{"compound": "Ga3Al3MnAsF6", "space_group": "R-3, no. 148", "method": "ML-r²SCAN+rVV10", "θD [K]": 311}
{"compound": "Bi6GeO10", "space_group": "R-3m", "method": "ML-r²SCAN+rVV10", "θD [K]": 225}
{"compound": "Os3URb2O12", "space_group": "C2, no. 5", "method": "ML-DFT (r2SCAN)", "θD [K]": 386}
{"compound": "PtZn2O4", "space_group": "Imma, no. 74", "method": "ML-DFT (r2SCAN)", "θD [K]": 398}